formula  symmetry  case  theory  result
Mg6Se5Te  C2/m, No. 12  -  ML-r2SCAN and r2SCAN+rVV10  highest polar LO phonon frequency 310 cm⁻¹
trilead bis(orthophosphate)  C2/c, No. 15  at T = 300 K  ML-DFT-r2SCAN  phononic thermal diffusivity 0.4 mm²/s
CuLa2LiO2S2  P-4m2, No. 115  -  ML-r2SCAN shifted to the HSE06 gap  ideal solar cell efficiency for a 0.5 μm thick absorber with direct absorption only 1 %
BaGe3Te4  Pm, No. 6  -  ML-DFT-r2SCAN  elastic constant C66 25 GPa